Estimated by a model fitted to DFT

Bi incorporated on the C sublattice complexed with Ga incorporated on the C sublattice in 4H-SiC was studied in estimated DFT-HSE06 (remark: shallow levels aren't counted), where its donor level (+1/0) above Ev equals 1.1 eV. N migration by the interstitial mechanism in HfO2 [Pca21] (polar orthorhombic, charge -1) was studied in ML-estimated DFT-HSE06, where its migration barrier equals 0.98 eV. Cl incorporated on the O sublattice complexed with Mg incorporated on the Al sublattice in θ-Al2O3 was studied in estimated DFT-HSE06 (remark: shallow levels aren't counted), where its donor ionization energy (+1/0) equals 6.31 eV. Ta incorporated on the Zr sublattice complexed with W incorporated on the Zr sublattice in monoclinic ZrO2 [P21/c, monoclinic] was studied in ML-estimated DFT-HSE06 (remark: shallow levels aren't counted), where its double donor level (+2/+1) above Ev equals 3.34 eV. Within ML-estimated DFT-HSE06, interstitial Cl next to interstitial Co in diamond cubic Si [Fd-3m] is found to have an Eb for neutral pair from neutral constituents (isolated defects minus complex) of 0.93 eV.